* monoclinic MgBa5Se6 (space group C2/m): ML-DFT-HSE06 predicted E_gap 2.7 eV
* Ti4VGa3 (space group I4/mcm): ML-DFT-r2SCAN shear modulus 71 GPa
* tetragonal CuInSe2(110) on a cubic BaTe(100) substrate: ML-r2SCAN+rVV10 with HSE06 band edges valence band step from BaTe to CuInSe2 0.2 eV
* monoclinic CaRbPS4 (10-2) surface (space group P2_1/m), from the bulk band edges: ML-DFT-r2SCAN IP 4.9 eV